Formula  Functional  Free energy change per solute atom on segregation from the bulk to grain boundaries [eV]
F in the Ni matrix (T = 750 K)  ML-r2SCAN  -1.43
Be in the Pt matrix (T = 500 K)  ML-r2SCAN  -0.41
Re in the Pt matrix (T = 750 K)  ML-r2SCAN  0.00
Ba in Pt at 550 K  ML-r2SCAN  -1.98
Ga in the Pt matrix (T = 700 K)  ML-r2SCAN  -0.09
Hg in Al at 750 K  ML-r2SCAN  -0.42
Sr in the Rh matrix (T = 500 K)  ML-r2SCAN  -1.86
La in the Al matrix (T = 800 K)  ML-r2SCAN  -1.79
Zn in the Pd matrix (T = 750 K)  ML-r2SCAN  -0.11
K in the Ta matrix (T = 450 K)  ML-r2SCAN  -1.79
H in hcp Co at 450 K  ML-r2SCAN  -0.19
Sb in Rh at 400 K  ML-r2SCAN  -0.72